These calculated values have been blurred a little, so none is exact.

In approximate r2SCAN, the Gibbs energy of GB segregation associated with Tl in Ag at 900 K is about -0.06 eV.
We consider molybdenum in tungsten at 800 K, for which the approximate r2SCAN Gibbs energy of GB segregation is -0.25 eV.
Approximate r2SCAN puts the Gibbs energy of GB segregation for Al in W at 400 K at -0.48 eV.
Note that the approximate r2SCAN Gibbs energy of GB segregation for niobium in cobalt at 650 K is -0.83 eV.
For the Gibbs energy of GB segregation for gold in rhodium at 600 K, the approximate r2SCAN value is -0.6 eV.
Applied to Pd in Ta at 600 K, approximate r2SCAN gives the Gibbs energy of GB segregation as about -0.3 eV.
For platinum in iridium at 450 K, the Gibbs energy of GB segregation at the approximate r2SCAN level of theory is about -0.3 eV.
Using approximate r2SCAN, we find that the Gibbs energy of GB segregation for Zr in Ti at 550 K is about 0.01 eV.
For La in Co at 650 K, we find the approximate r2SCAN Gibbs energy of GB segregation to be about -2.9 eV.
Approximate r2SCAN predicts the Gibbs energy of GB segregation for gold in iridium at 800 K to be about -0.5 eV.
Approximate r2SCAN puts the Gibbs energy of GB segregation for phosphorus in nickel at 450 K at about -1.08 eV.
For the Gibbs energy of GB segregation of potassium in tantalum at 800 K, approximate r2SCAN yields about -1.99 eV.
The Gibbs energy of GB segregation for C in Mo at 500 K, according to approximate r2SCAN, is about -2.4 eV.
Note on Ca in W at 700 K: Gibbs energy of GB segregation with approximate r2SCAN is about -2.09 eV.
For the Gibbs energy of GB segregation of Hf in Ru at 550 K, approximate r2SCAN yields -0.4 eV.
Modelling Tc in an hcp Co matrix (T = 400 K) with approximate r2SCAN, one finds that the Gibbs energy of GB segregation is about -0.33 eV.
For iodine in platinum at 450 K, the Gibbs energy of GB segregation at the approximate r2SCAN level of theory is -1.15 eV.
